## CaSnO3–SrTiO3 heterointerface grown on SrHf0.5Sn0.5O3(001)
an ML model of a dielectric-dependent hybrid with spin–orbit coupling results
remark: this method failed a lab check
electron barrier from the first layer into the second: -0.20 eV